Predictions of a model fitted to DFT for possibly hypothetical materials (not first-principles results):

When (Ti2H10N2)(Ti4H2O4) in P-1 is calculated with ML-r²SCAN+rVV10 shifted to the HSE06 gap, the refractive index at 589 nm is 2.46.

We ran ML-r²SCAN shifted to the HSE06 gap on Sr2CuO2(GeO3) in I-42m and found that its refractive index at 589 nm is 1.98.